ML estimates for materials that may not exist.

According to an ML model of a learned potential, amorphous SiYO<sub>x</sub>N<sub>y</sub> (Si:Y = 54:46, O:N = 65:35) has a density of 4.0 g/cm³.